# Properties predicted by machine learning for materials that may not exist

NaErZnTe₃ (Cmcm)
functional: ML-r2SCAN and r2SCAN+rVV10
ionic dielectric constant ε_ion: 7.6

Y₂TaMn₆Ga₆Ir₇ (R3m)
functional: ML-r2SCAN
Young modulus: 174 GPa

AuScSeS(101̄1) surface (P3m1)
functional: ML-r2SCAN+rVV10
estimated surface bandgap Eg: 1.07 eV

C₁₂H₁₂CuTi₂O₇S (P1̄)
functional: ML-r2SCAN+rVV10
gap to the next-higher conduction band in the same spin channel: 0.20 eV

Ti4Fe2Cu2Rh2O15 (Cc)
functional: ML-r2SCAN+U
F_vib(100 K): 65.8 meV atom⁻¹

Ra₄HfV₈Sn₃O₃₂ (P2₁/c), at T = 300 K
functional: ML-r2SCAN
phonon thermal diffusivity: 0.51 mm²/s

trigonal Te(101̄0)/trigonal La₂O₃(0001) heterointerface
functional: ML-r2SCAN+rVV10 with HSE06 band edges
Ec(Te) - Ec(La₂O₃): -3.06 eV

La₄Nd₂Mo₁₂O₄₅ (P3m1)
functional: ML-r2SCAN
F_vib(1000 K): -253 meV atom⁻¹